1. RbAg₃S₂ (C2/m): ML-r2SCAN+rVV10 effective mass of a hole (m*h) 0.83 mₑ
2. C₁₆H₁₃ClN₂O₃ (Cc): ML-r2SCAN+rVV10 effective mass of a hole (m*h) 10.9 mₑ
3. CsKIn₂Sb₈ (Pmn2₁): ML-r2SCAN+rVV10 effective mass of a hole (m*h) 0.48 mₑ
4. MgAl₂I₈ (C2/m): ML-r2SCAN+rVV10 effective mass of a hole (m*h) 2.07 mₑ